Estimates, from a fitted model

Table. ML-estimated lattice constant c [ångströms].
tetragonal ytterbium tin phosphide (Yb2SnP2) (P4/mbm) = 8.56
hexagonal yttrium lutetium manganese oxide (Y0.44Lu0.56MnO3) (P6_3cm) = 12.39
tetragonal intermetallic Dy2Cu2Bi (P4/mbm) = 4.106
CaNi1.57S0.4As2 (I4/mmm) = 11.21
CaCo0.2583Re0.1107Ni1.571As2 (I4/mmm) = 11.48
Sr3KRuO6 (R-3c) = 12.53
tetragonal intermetallic Eu11Bi10 (I4/mmm) = 8.99
rhombohedral neodymium gallium bismuth oxide (NdGa3Bi4O12) (R32) = 10.73
tetragonal thulium iron oxide (TmFeO4) (I4_1/amd) = 7.85
rhombohedral intermetallic LaIn2Ni9 (R-3m) = 15.49
BaMn2V2S8 (I41/acd) = 14.33
Sn4GeSb2 (I4/mcm) = 14.58
hexagonal niobium vanadium aluminum nitride (Nb0.55V2.45AlN2) (P6_3/mmc) = 16.33
Ca5CoGe3 (P63/mcm) = 8.56
trigonal K3YbAs2O8 (P-3m1) = 8.77
tetragonal DySi4Ir4 (P4_2/n) = 5.64
tetragonal praseodymium manganese silicide (Pr2MnSi2) (P4/mbm) = 5.18
CaNi1.97As1.4Y0.6 (I4/mmm) = 9.99
tetragonal intermetallic Sn4HoTi2 (I4/mmm) = 7.00
Sr3NbFe3Ge2O14 (P321) = 4.987
hexagonal Tb1.4Cs0.6Mn3Cu9P7 (P-6) = 3.434
tetragonal intermetallic Sm2Ti3Ni4 (P4_12_12) = 8.55
hexagonal intermetallic Lu2Co3Rh (P-62c) = 7.08
rhombohedral Cs4Si2Au7 (R-3m) = 17.14
LaFe0.6Mn0.4O3 (R-3c) = 13.76
tetragonal HoSi5Co (P4/mmm) = 9.54
tetragonal barium calcium erbium oxide (Ba5Ca4Er8O21) (I4/m) = 8.99
Ba0.15Sr0.85O2 (I4/mmm) = 9.70
MnV2HF12 (I4/mcm) = 12.01
tetragonal Na7Br3S2 (I4/mmm) = 14.05
tetragonal La2Zn2SiO7 (P-42_1m) = 5.42
tetragonal intermetallic LaPt2In7 (I4/mmm) = 18.06